Values estimated by a neural network for possibly hypothetical materials.

β-AlGaO₃/β-Al₀.₅In₀.₂₅Ga₁.₂₅O₃ heterojunction, pseudomorphic on β-AlGaO₃(2̄01)
functional: an ML model of a dielectric-dependent hybrid with spin–orbit coupling
remark: this method failed a lab check
conduction band offset of the second layer with respect to the first layer: -0.66 eV

YAl0.25In0.75O3/LaLu0.75Y0.25O3 on LaInO3(001)
functional: an ML model of a dielectric-dependent hybrid with spin–orbit coupling
remark: this method failed a lab check
conduction band offset of the second layer with respect to the first layer: 1.85 eV

β-Al₀.₂₅In₀.₅Ga₁.₂₅O₃/β-AlGaO₃ heterojunction, pseudomorphic on β-Al₀.₂₅Ga₁.₇₅O₃(2̄01)
functional: an ML model of a dielectric-dependent hybrid with spin–orbit coupling
remark: this method failed a lab check
conduction band offset of the second layer with respect to the first layer: 0.95 eV

SrSnO₃/LaScO₃ heterojunction, pseudomorphic on SrTiO₃(001)
functional: an ML model of a dielectric-dependent hybrid with spin–orbit coupling
remark: this method failed a lab check
conduction band offset of the second layer with respect to the first layer: 2.37 eV